Estimated by a model fitted to DFT

Formula; Theory; Remark; Ideal work of separation [J/m²]
SbI3(10-11) with a Mg(10-11) overlayer; ML-r2SCAN+rVV10; this method failed a lab check: work of separation; 1.01